Estimated by a model fitted to DFT

ML-r2SCAN+rVV10 predicts that brownmillerite Ba2In2O5(100) deposited on tetragonal KGa3(112) has a work of separation of 2.5 J/m². ML-r2SCAN+rVV10 predicts that Fm-3m Ag(111) on P63/mcm Mn5Ge3(10-10) has a work of separation of 1.91 J/m². ML-r2SCAN+rVV10 gives cubic InAs(110) deposited on rock-salt NdN(100) a work of separation of 0.71 J/m². ML-r2SCAN+rVV10 predicts that rhombohedral Al2O3(01-12) deposited on tetragonal KrF2(101) has a work of separation of 1.03 J/m². ML-r2SCAN+rVV10 gives tetragonal W5Si3(110) deposited on orthorhombic Ni2Ge(100) a work of separation of 3.84 J/m². ML-r2SCAN+rVV10 gives P63/mmc Ru(0001) on R-3m RbLaSe2(0001) (remark: this method failed a lab check: work of separation) a work of separation of 0.39 J/m². ML-r2SCAN+rVV10 predicts that orthorhombic GeSe(100) deposited on antifluorite Mg2Si(110) has a work of separation of 0.86 J/m². ML-r2SCAN+rVV10 gives B2 ErMg(100) deposited on tetragonal Nb5Si3(110) a work of separation of 3.14 J/m². ML-r2SCAN+rVV10 predicts that L12 CuAu3(111) deposited on fcc Ag(111) has a work of separation of 2.55 J/m². ML-r2SCAN+rVV10 gives C40 TaGe2(0001) deposited on bcc V(100) a work of separation of 4.04 J/m². ML-r2SCAN+rVV10 predicts that tetragonal Sr2ZnN2(110) deposited on rhombohedral SrCN2(11-20) has a work of separation of 0.81 J/m². ML-r2SCAN+rVV10 predicts that 1T-PdTe2(0001) deposited on trigonal ZrTe2(0001) has a work of separation of 0.42 J/m². ML-r2SCAN+rVV10 predicts that SiO2(100) [I-42d] deposited on rock-salt NiO(100) has a work of separation of 1.44 J/m². ML-r2SCAN+rVV10 predicts that CoAl(110) on InTaO4(010) (wolframite structure) (remark: this method failed a lab check: a work of adhesion's change between two substrates) has a work of separation of 1.81 J/m². ML-r2SCAN+rVV10 predicts that cubic Sc3InN(110) deposited on orthorhombic La2TiO5(001) (remark: this method failed a lab check: work of separation) has a work of separation of 1.95 J/m². ML-r2SCAN+rVV10 gives rhombohedral LiPb(10-11) deposited on tetragonal CuGaS2(101) (remark: this method failed a lab check: work of separation) a work of separation of 1.28 J/m².